# Surrogate-model predictions for materials that may not exist

crystal & space group & case & functional & lattice thermal conductivity without isotope scattering [W/m-K] \\
\hline
SmInSe3 & Cmc21 & at 300 K & ML-r²SCAN+rVV10 & 2.44 \\